Hg1 Mg2 S3 (space group Cc), substitutional N on the S site / ML-r2SCAN+rVV10, against HSE06's band edges / ionization energy of the deepest defect level, measured from the nearer band edge 0.88 eV
Be7 Co4 Si1 Ti3 (space group P4mm) / ML-DFT-r2SCAN / ε_2^inter(1.25 eV) 30.2